formula & space group & functional & ionization energy [eV] \\
\hline
monoclinic LaP$_2$(011) slab & P2$_1$/c, no. 14 & ML-r²SCAN & 3.85 \\
triclinic Cs$_2$TiZrMo$_2$O$_8$(AsO$_4$)$_2$(001) slab & P$\bar{1}$, no. 2 & ML-r²SCAN & 6.07 \\